ML estimates for possibly hypothetical materials (not simulated directly).

## VMn$_3$P$_4$ in Pm, No. 6
ML-r2SCAN results
reflectance at the dip: 43.2 %

## TmCuSn in P63/mmc
ML-r2SCAN results
reflectance at the dip: 32.5 %

## ZrNiGeSn in F$\bar{4}$3m, No. 216
ML-r2SCAN results
reflectance at the dip: 48.2 %

## Bi$_6$PtSe$_3$S$_2$ in C2/m, No. 12
ML-r²SCAN+rVV10 results
reflectance at the dip: 48.9 %